Compound & Method & Remark & Static relative permittivity εr \\
\hline
amorphous Ni58Zr42 oxide & ML-r²SCAN & a learned potential made the glass & 18.5 \\
amorphous La67Ti27Y6 oxide & ML-r²SCAN & a learned potential made the glass & 24.3 \\
Ge₁₅Sb₆₈Te₁₇ glass & ML-r²SCAN & a learned potential made the glass & 40.9 \\
23.8In₂O₃·37.1ZnO·30.5MgO·8.6B₂O₃ glass & ML-r²SCAN & a learned potential made the glass & 12.6 \\
amorphous La38Ga34Te28 oxide & ML-r²SCAN & a learned potential made the glass & 17.1 \\
50.3TeO₂·47.2TiO₂·2.6Al₂O₃ glass & ML-r²SCAN & a learned potential made the glass & 23.0 \\
amorphous Co40Ti25Nb22Ta13 oxide & ML-r²SCAN & a learned potential made the glass & 20.6 \\
amorphous Se90Zr10 oxide & ML-r²SCAN & a learned potential made the glass & 10.5 \\
(TiO₂)₀.₈₈(GeO₂)₀.₀₈(SiO₂)₀.₀₄ glass & ML-r²SCAN & a learned potential made the glass & 26.0 \\
P₀.₅₇Al₀.₂₅B₀.₁₈O₀.₈₂₈N₀.₈₂₈ glass & ML-r²SCAN & a learned potential made the glass & 6.72 \\
(In₂O₃)₀.₅₇₈(Ga₂O₃)₀.₁₄₇(ZnO)₀.₂₇₆ glass & ML-r²SCAN & a learned potential made the glass & 15.1 \\
amorphous Fe61La30Li9 oxide & ML-r²SCAN & a learned potential made the glass & 18.1 \\